{"formula": "interface of GaAsSb (50% Sb) with In0.875Ga0.125As0.625P0.375 grown on In0.25Al0.75As(001)", "xc": "ML-HSE06 + spin-orbit coupling", "remark": "this method failed a lab check", "hole barrier from the first layer into the second [eV]": 0.48}